Machine-learning estimates, not calculations

We ran estimated HSE06 on one Ti atom in place of a host Si atom next to Ca at a site normally held by Si in β-Si3N4 and found that its binding energy (positive if they attract) (Ca_Si(-1) + Ti_Si(0) → Ca_Si–Ti_Si(-1)) is 0.34 eV. We ran ML-predicted HSE06 on a complex of In in place of one C atom and Mg at a C site in diamond and found that its binding energy when E_F lies at the valence band's top is 6.11 eV. When one B atom in place of a host Ti atom as a nearest neighbour of interstitial N in tetragonal SrTiO3 (I4/mcm) is calculated with ML-HSE06, the reaction energy gain for B_Ti(-1) + N_i(+2) → B_Ti–N_i(+1) is 1.34 eV. We ran surrogate HSE06 on a single F interstitial as a nearest neighbour of the La_W substitutional defect in 2H-WSe2 and found that its E_B (neutral) is 1.17 eV. When Cd substituting for Sn and the Sn vacancy side by side in rutile SnO2 (P42/mnm) is calculated with surrogate HSE06, the Fermi-level-dependent binding energy at the valence band's top is 2.17 eV. We ran estimated HSE06 on Re at a site normally held by Si in the first coordination shell of a single C atom replacing Zr in ZrSiO4 (I41/amd) and found that its complex binding energy for total charge +2 is 1.26 eV. When the nearest-neighbour configuration of a single Sc atom replacing Ge and one La atom in place of a host Ge atom in quartz-type GeO2 is calculated with ML-estimated HSE06, the binding energy (positive if they attract) (between neutral defects) is 1.28 eV. We ran ML-predicted HSE06 on the Si_Zr-Te_O pair in Hf0.5Zr0.5O2 in hafnia's polar orthorhombic form, with Hf and Zr in alternate (001) planes and found that its fixed-charge binding energy (q = -2) is 1.43 eV. When the Ge_In-Se_P complex in zinc-blende InP is calculated with ML-estimated HSE06, the binding energy (positive if they attract) (Ge_In(+1) + Se_P(+1) + 2 e⁻ → Ge_In–Se_P(0)) is -0.37 eV. We ran estimated HSE06 on the Nb-on-Al substitution paired with the Sn-on-Al substitution at nearest-neighbour distance in α-Al2O3 and found that its binding energy for Nb_Al(+2) + Sn_Al(+1) → Nb_Al–Sn_Al(+3) is -0.82 eV. When the As_N-Be_Al pair in w-AlN is calculated with ML-predicted HSE06, the binding energy evaluated at the valence band's top is 3.08 eV. We ran ML-predicted HSE06 on Se occupying one N site next to one N atom in place of a host Ga atom in wurtzite GaN and found that its binding energy (positive if they attract) (Fermi level at the valence band's top) is -0.24 eV. We ran estimated HSE06 on Ca on W's site next to F on S's site in bulk 2H-WS2 and found that its binding energy (positive if they attract) (between neutral defects) is 2.54 eV. We ran ML-HSE06 on a single Sr atom replacing Hf directly beside the Fe-on-Hf substitution in monoclinic HfO2 and found that its fixed-charge binding energy for Fe_Hf(0) + Sr_Hf(-2) → Fe_Hf–Sr_Hf(-2) is 0.68 eV. When the first-neighbour pair formed by a single Cu interstitial and a single Be interstitial in β-Ga2O3 is calculated with surrogate HSE06, the binding energy associated with Be_i(+2) + Cu_i(+2) → Be_i–Cu_i(+4) is -1.1 eV. When the Li_Si-C_i pair in α-quartz SiO2 (P3221) is calculated with surrogate HSE06, the defect-pair binding energy for Li_Si(-2) + C_i(0) → Li_Si–C_i(-2) is 3.47 eV. We ran estimated HSE06 on a complex of the Lu_In substitutional defect and the Zn_In substitutional defect at nearest-neighbour separation in bixbyite In2O3 and found that its association energy for Lu_In(0) + Zn_In(-1) → Lu_In–Zn_In(-1) is 0.06 eV. When the Cl_C-Mg_C complex in 4H-SiC (P63mc) is calculated with ML-predicted HSE06, the pair binding energy (Cl_C(+1) + Mg_C(-2) → Cl_C–Mg_C(-1)) is 1.59 eV. We ran ML-HSE06 on the N_P-Na_Ga complex in zinc-blende GaP (F-43m) and found that its binding energy (positive if they attract) (Fermi level at the conduction band's bottom) is 0.83 eV. When Li replacing a Cd atom paired with an extra, interstitial Mn atom in zinc-blende CdTe is calculated with ML-HSE06, the binding energy at E_F = mid-gap is 0.57 eV. We ran surrogate HSE06 on Zr on B's site next to interstitial Cu in h-BN (P63/mmc) and found that its reaction energy gain for Zr_B(0) + Cu_i(-1) → Zr_B–Cu_i(-1) is 1.91 eV. When the S_O substitutional defect and Al substituting for Ti side by side in anatase TiO2 is calculated with ML-HSE06, the defect-pair binding energy for Al_Ti(-1) + S_O(+6) → Al_Ti–S_O(+5) is 1.63 eV. When the Sc_Zr-N_i complex in monoclinic ZrO2 (P21/c) is calculated with ML-estimated HSE06, the binding energy, neutral complex from neutral partners is 2.48 eV. We ran surrogate HSE06 on a complex of the F_i defect and the S-on-O substitution at nearest-neighbour separation in rock-salt MgO and found that its binding energy (attraction positive) for S_O(0) + F_i(+1) → S_O–F_i(+1) is 2.19 eV.